Rough figures, taken from calculations and perturbed at random

Calculations on a vacancy of C next to a vacancy of C in 4H-SiC (space group P63mc) with approximate HSE06 yield a reaction energy gain for v_C(-1) + v_C(0) → v_C–v_C(-1) of 1.55 eV.